None of the values below was calculated or measured; each is a machine-learned estimate of what the named method would yield. Some random noise has been added.

With the estimated r²SCAN functional, the interface segregation energy (referenced to the dopant inside the semiconductor, negative if the best interface site attracts it) for Sn on the Si sublattice at the Si (111) face beneath a layer of V₃Sn (remark: an idealized interface) works out to about -0.5 eV.
Using estimated r²SCAN, we find that the dopant segregation energy (best interface site relative to the semiconductor interior, negative if the interface is preferred) for the S_i defect at the interface of SiGe (110) with an overlayer of Hf₅Ga₃ (relaxed from COD 1523286) (remark: an idealized interface) is -2.2 eV.
System: a Cd_W-F_S pair in tungstenite (WS2) (P6_3/mmc, no. 194); functional: estimated HSE06; association energy (positive means attraction) for neutral pair from neutral constituents: about 2.1 eV.
For an interstitial Au atom at the interface between NbH₂ and Si (110) (remark: an idealized interface), we find the estimated r²SCAN minimum segregation energy (interface minus semiconductor interior, at the most favourable site) to be -2.5 eV.
Evaluating the complex binding energy (neutral pair from neutral constituents, > 0 is attractive) for the La_Ge-C_i associate in Ge (germanium) with estimated HSE06 gives 2.0 eV.
Turning to the La$_{\mathrm{Ge}}$–Mo$_{\mathrm{i}}$ center in quartz-type GeO$_2$, the estimated HSE06 binding energy (positive if they attract) (between neutral defects) amounts to about 5.8 eV.
Note that the estimated r²SCAN interface segregation energy (lowest-energy interface site minus semiconductor bulk site) for substitutional In on the Si site sitting between the YS film and the Si (111) surface (remark: an idealized interface) is -0.8 eV.
What does estimated HSE06 give for the E<sub>bind</sub> for neutral defects (positive means attraction) of Sc at an interstitial site adjacent to Zr at an interstitial site in rocksalt magnesium oxide? 3.8 eV.
System: Pd on Ge's site next to Sr on Si's site in zinc-blende SiGe (F-43m, an ordered alloy); functional: estimated HSE06; E_bind (energy released on pairing) for neutral defects: 2.05 eV.
Using estimated r2SCAN+rVV10, we find that the relaxed separation work for Tl (0001) bonded to TaN-terminated TaN (112̄1) (ε-TaN structure) with Ti at 11.4 atoms per nm² in between (remark: this method has passed no lab check, and failed one on pairs that react) is about 2.2 J m-2.
For the attachment energy (one extra neutral interstitial joining a neutral cluster, positive if bound) of the complex formed when an extra O atom between lattice sites joins a dopant-vacancy complex of composition Mg2V in diamond-cubic Ge (Fd-3m), estimated HSE06 yields 2.7 eV.
[estimated HSE06] The binding energy (positive if they attract) (between neutral defects) for Hf on B's site next to Ti on B's site in h-BN (P63/mmc) is 1.2 eV.
